Estimates for ideal, clean interfaces

When the cubic HfN(100)/orthorhombic Ir2Si(001) interface is calculated with ML-estimated r²SCAN+rVV10, the work of separation W_sep is 3.32 J/m^2.

When the tetragonal NbP(001)/orthorhombic PtGe2(010) interface is calculated with ML-estimated r²SCAN+rVV10, the work of separation W_sep is 3.32 J/m^2.

When the cubic CuCl(100)/cubic PbTiO3(100) interface is calculated with ML-estimated r²SCAN+rVV10, the work of separation W_sep is 0.86 J/m^2.

When the tetragonal MnAl(001)/high-temperature hexagonal BaAl2O4(0001) interface is calculated with ML-estimated r²SCAN+rVV10 (remark: this method failed a lab check: work of separation), the work of separation W_sep is 1.57 J/m^2.

When Pm-3m YPd3(100) on C2/m CuAl(11-2) is calculated with ML-estimated r²SCAN+rVV10, the work of separation W_sep is 3.63 J/m^2.

When the orthorhombic KO(111)/orthorhombic Sr2Si(010) interface is calculated with ML-estimated r²SCAN+rVV10, the work of separation W_sep is 0.64 J/m^2.

We ran ML-estimated r²SCAN+rVV10 on the tetragonal Hf3Te2(001)/trigonal SrZn2P2(10-11) interface (remark: this method failed a lab check: work of separation) and found that its work of separation W_sep is 0.38 J/m^2.

When the tetragonal FePt(100)/monoclinic Bi2O3(10-1) interface is calculated with ML-estimated r²SCAN+rVV10 (remark: this method failed a lab check: work of separation), the work of separation W_sep is 1.62 J/m^2.

We ran ML-estimated r²SCAN+rVV10 on the hexagonal TaS2(0001)/rhombohedral RbLuO2(10-14) interface (remark: this method failed a lab check: work of separation) and found that its work of separation W_sep is 0.68 J/m^2.

We ran ML-estimated r²SCAN+rVV10 on the interface between Cr(110) and MoN-ended δ-MoN-type MoN(11−20) (remark: this method has passed no lab check, and failed one on pairs that react) and found that its work of separation W_sep is 4.02 J/m^2.

When the hexagonal AlN(0001)B/6H SiC(0001)A interface is calculated with ML-estimated r²SCAN+rVV10, the work of separation W_sep is 7.13 J/m^2.

When the tetragonal LaOBr(001)/orthorhombic SrN6(001) interface is calculated with ML-estimated r²SCAN+rVV10, the work of separation W_sep is 0.31 J/m^2.

When the tetragonal ZrH2(101)/face-centered cubic Pb(100) interface is calculated with ML-estimated r²SCAN+rVV10, the work of separation W_sep is 1.25 J/m^2.

We ran ML-estimated r²SCAN+rVV10 on Tl(0001) on Zr-ended SrZrO3(010) (orthorhombic perovskite structure) (remark: this method failed a lab check: a work of adhesion's change between two substrates) and found that its work of separation W_sep is 0.61 J/m^2.

We ran ML-estimated r²SCAN+rVV10 on the cubic V3Sb(100)/cubic LaCd(100) interface and found that its work of separation W_sep is 2.51 J/m^2.

When the interface between Fe(110) and monazite-type LaPO4(001) is calculated with ML-estimated r²SCAN+rVV10 (remark: this method failed a lab check: a work of adhesion's change between two substrates), the work of separation W_sep is 1.05 J/m^2.